Properties predicted by machine learning for real and hypothetical materials (not calculations):

compound	space group	theory	ω_p,min [eV]
Ge2Ni4ScSi2Ta2	#123	ML-r2SCAN	2.07
AgHf2Ta	#123	ML-r2SCAN	3.72
GeMn8Sn2	#12	ML-r2SCAN	1.88
As2PdSn4	#12	ML-r2SCAN+rVV10	2.23